Surrogate-model predictions

compound  space group  system  functional  result
anatase O2Ti  I41/amd, No. 141  (Ag_Ti + Co_i) complex  ML-estimated HSE  binding energy E_b for Ag_Ti (q = -1) + Co_i (q = +3) ⇌ (Ag_Ti-Co_i) (q = +2) (energy cost of separating the pair) 0.8 eV
zinc-blende AsGa  F-43m, No. 216  (Na_Ga + N_i) complex  surrogate HSE  binding energy E_b for Na_Ga (q = 0) + N_i (q = +1) ⇌ (Na_Ga-N_i) (q = +1) (energy cost of separating the pair) 0.99 eV
β-Ga2O3  -  (Zr_Ga + Li_i) complex  ML-predicted HSE  binding energy E_b for neutral pair from neutral constituents (energy cost of separating the pair) -0.39 eV
sinoite (N2OSi2)  -  (Na_i + Na_i) complex  surrogate HSE  binding energy E_b for neutral pair from neutral constituents (energy cost of separating the pair) 2.87 eV
hexagonal GaN  -  (Sn_Ga + Li_i) complex  ML-estimated HSE  binding energy E_b for Sn_Ga (q = +1) + Li_i (q = +1) ⇌ (Sn_Ga-Li_i) (q = +2) (energy cost of separating the pair) -0.45 eV
low quartz (O2Si)  -  (S_O + Cr_i) complex  ML-estimated HSE  binding energy E_b for S_O (q = 0) + Cr_i (q = +2) ⇌ (S_O-Cr_i) (q = +2) (energy cost of separating the pair) 0.53 eV
rutile O2Sn  P42/mnm, No. 136  (I_O + In_Sn) complex  ML-HSE  binding energy E_b for neutral pair from neutral constituents (energy cost of separating the pair) 3.11 eV
wurtzite BeO  P63mc  C on O's site next to Sc on Be's site  ML-estimated HSE  binding energy E_b for C_O (q = -2) + Sc_Be (q = -1) ⇌ (C_O-Sc_Be) (q = -3) (energy cost of separating the pair) 0.06 eV
cubic AsB  -  (O_As + Sr_B) complex  estimated HSE  binding energy E_b for O_As (q = 0) + Sr_B (q = -1) ⇌ (O_As-Sr_B) (q = -1) (energy cost of separating the pair) 2.29 eV
rhombohedral AlLaO3  -  (As_O + Cd_Al) complex  ML-HSE  binding energy E_b for As_O (q = -1) + Cd_Al (q = -1) ⇌ (As_O-Cd_Al) (q = -2) (energy cost of separating the pair) 0 eV
beta-Si3N4  P63/m  Hf on Si's site next to P on N's site  estimated HSE  binding energy E_b for Hf_Si (q = -1) + P_N (q = 0) ⇌ (Hf_Si-P_N) (q = -1) (energy cost of separating the pair) 0.25 eV
sapphire (Al2O3)  -  (C_Al + In_Al) complex  surrogate HSE  binding energy E_b for C_Al (q = -3) + In_Al (q = -1) ⇌ (C_Al-In_Al) (q = -4) (energy cost of separating the pair) 2.03 eV
monoclinic HfO2  P21/c  N on O's site next to Se on O's site  surrogate HSE  binding energy E_b for Fermi level at the host's own trapped hole's level (energy cost of separating the pair) -3.34 eV
rutile GeO2  -  (Co_i + N_i) complex  estimated HSE  binding energy E_b for Fermi level in the middle of the gap (energy cost of separating the pair) 1.1 eV
C  Fd-3m, No. 227  (Pd_C + S_C) complex  ML-estimated HSE  binding energy E_b for Fermi level in the middle of the gap (energy cost of separating the pair) 3.96 eV
wurtzite AlN  -  (I_N + Fe_i) complex  ML-predicted HSE  binding energy E_b for I_N (q = +1) + Fe_i (q = 0) ⇌ (I_N-Fe_i) (q = +1) (energy cost of separating the pair) 0.52 eV